Approximate values from a learned model for real and hypothetical materials:

CoNiV2 (space group P4/mmm, #123); ML-r2SCAN meta-GGA; negative of the ratio of the real to the imaginary part of the permittivity at 633 nm 0.1
Ba2BrNb7 (space group P-4m2, #115); ML-r2SCAN meta-GGA; negative of the ratio of the real to the imaginary part of the permittivity at 633 nm 0.1
Co3Ni7 (space group C2/m, #12); ML-r2SCAN meta-GGA; negative of the ratio of the real to the imaginary part of the permittivity at 633 nm 0.5
SiSn4 (space group I4/mmm); ML-r2SCAN meta-GGA; negative of the ratio of the real to the imaginary part of the permittivity at 633 nm 0.7
AlNiGaSn (space group F-43m); ML-r2SCAN meta-GGA; negative of the ratio of the real to the imaginary part of the permittivity at 633 nm 0.4
Mg2RhY (space group Cmcm, #63); ML-r2SCAN meta-GGA; negative of the ratio of the real to the imaginary part of the permittivity at 633 nm 0.3
Ir3ScSn2 (space group P6/mmm, #191); ML-r2SCAN meta-GGA; negative of the ratio of the real to the imaginary part of the permittivity at 633 nm 0.2
Nb2PdSi (space group P4/mmm, #123); ML-r2SCAN meta-GGA; negative of the ratio of the real to the imaginary part of the permittivity at 633 nm 0.2
Ba2Cu2In (space group Cmmm, #65); ML-r2SCAN meta-GGA; negative of the ratio of the real to the imaginary part of the permittivity at 633 nm 0.4
PtCu6Au5 (space group Immm); ML-r2SCAN meta-GGA; negative of the ratio of the real to the imaginary part of the permittivity at 633 nm 0.9
Y2Rh3Ga (space group R-3m); ML-r2SCAN meta-GGA; negative of the ratio of the real to the imaginary part of the permittivity at 633 nm 0.0
Ba2Cu5Ir12Nb3 (space group I422, #97); ML-r2SCAN meta-GGA; negative of the ratio of the real to the imaginary part of the permittivity at 633 nm 0.0
LaTm5Zn2 (space group Pmmm, #47); ML-r2SCAN meta-GGA; negative of the ratio of the real to the imaginary part of the permittivity at 633 nm 0.2
IrPt6Zn5 (space group P-6m2, #187); ML-r2SCAN meta-GGA; negative of the ratio of the real to the imaginary part of the permittivity at 633 nm 0.4
GaPd3Se4 (space group Pmm2, #25); ML-r2SCAN meta-GGA; negative of the ratio of the real to the imaginary part of the permittivity at 633 nm 0.1
Ag2AlAu8 (space group C2/m, #12); ML-r2SCAN meta-GGA; negative of the ratio of the real to the imaginary part of the permittivity at 633 nm 3.0
AgAl4La2Si3 (space group Pm, #6); ML-r2SCAN meta-GGA; negative of the ratio of the real to the imaginary part of the permittivity at 633 nm 0.1
Al4BaGe (space group Cmcm, #63); ML-r2SCAN meta-GGA; negative of the ratio of the real to the imaginary part of the permittivity at 633 nm 0.3
CuNiSc6 (space group P-6, #174); ML-r2SCAN meta-GGA; negative of the ratio of the real to the imaginary part of the permittivity at 633 nm 0.1
BaLaMg9Sr2 (space group Cmmm, #65); ML-r2SCAN meta-GGA; negative of the ratio of the real to the imaginary part of the permittivity at 633 nm 0.9
Au3Pd2Sr (space group P6/mmm, #191); ML-r2SCAN meta-GGA; negative of the ratio of the real to the imaginary part of the permittivity at 633 nm 0.3
CoHfInRu (space group P-62m, #189); ML-r2SCAN meta-GGA; negative of the ratio of the real to the imaginary part of the permittivity at 633 nm 0.0
Ag2Ir3Mg3Ni2Ti5 (space group Pmmm, #47); ML-r2SCAN meta-GGA; negative of the ratio of the real to the imaginary part of the permittivity at 633 nm 0.0
La4Nb12Pt2ScSi (space group P-6m2, #187); ML-r2SCAN meta-GGA; negative of the ratio of the real to the imaginary part of the permittivity at 633 nm 0.2